ZrGa2 contact on InGaP2 (001) / ML-r²SCAN / interfacial energy γ 0.40 J/m2
YPb2 contact on AlGaSb2 (001) / ML-r²SCAN / interfacial energy γ -0.09 J/m2
TaB on GaN(0001) / ML-r²SCAN / interfacial energy γ 1.69 J/m2
TiB contact on AlGaN2 (000-1) / ML-r²SCAN / interfacial energy γ -0.25 J/m2
NbPd3 contact on InGaAs2 (001) / ML-r²SCAN / interfacial energy γ 0.55 J/m2
TaRu on CdS(0001) / ML-r²SCAN / interfacial energy γ 0.21 J/m2
Ag3Sb contact on SiGe (110) / ML-r²SCAN / interfacial energy γ 0.72 J/m2
ScB12 on F-terminated diamond(111) / ML-r²SCAN / interfacial energy γ -3.74 J/m2
ZrRu contact on AlAs (001) / ML-r²SCAN / interfacial energy γ 0.93 J/m2
La2Sb contact on Ge (100) / ML-r²SCAN / interfacial energy γ -0.84 J/m2
ZrNi on CdSe(0001) / ML-r²SCAN / interfacial energy γ -0.43 J/m2
YNi on InGaP2(110) / ML-r²SCAN / interfacial energy γ -1.75 J/m2
ScIr2 contact on c-BN (110) / ML-r²SCAN / interfacial energy γ 3.40 J/m2
Nb5Si3 on Ge(110) / ML-r²SCAN / interfacial energy γ 1.19 J/m2
NbRh on InAlAs2(001) / ML-r²SCAN / interfacial energy γ 0.57 J/m2
Ni2Si contact on 3C-SiC (110) / ML-r²SCAN / interfacial energy γ 2.35 J/m2
Ti2N contact on AlGaAs2 (001) / ML-r²SCAN / interfacial energy γ 0.90 J/m2
Ni3Si contact on H-terminated diamond (110) / ML-r²SCAN / interfacial energy γ 1.14 J/m2
LaRu2 contact on ZnTe (001) / ML-r²SCAN / interfacial energy γ -1.14 J/m2
HfGe2 on β-Ga2O3(001) / ML-r²SCAN / interfacial energy γ -1.25 J/m2
Er3Si5 contact on CdTe (110) / ML-r²SCAN / interfacial energy γ -0.04 J/m2
Sm contact on CdZnTe2 (001) / ML-r²SCAN / interfacial energy γ -2.29 J/m2
ZrMo2 contact on BAs (001) / ML-r²SCAN / interfacial energy γ 0.46 J/m2
Zr2Ga on diamond(001) / ML-r²SCAN / interfacial energy γ 2.99 J/m2
TiSi2 on H-terminated diamond(111) / ML-r²SCAN / interfacial energy γ 0.70 J/m2
HfGe2 on BeTe(110) / ML-r²SCAN / interfacial energy γ 0.64 J/m2
TaC on H-terminated diamond(001) / ML-r²SCAN / interfacial energy γ 2.62 J/m2
NbSi2 contact on AlGaN2 (10-10) / ML-r²SCAN / interfacial energy γ 1.99 J/m2
MoB contact on GaN (0001) / ML-r²SCAN / interfacial energy γ 2.25 J/m2
Y contact on F-terminated diamond (110) / ML-r²SCAN / interfacial energy γ -6.04 J/m2
Ti3Ga contact on Si (110) / ML-r²SCAN / interfacial energy γ -0.01 J/m2
Ti3Ir on AlGaN2(000-1) / ML-r²SCAN / interfacial energy γ -0.99 J/m2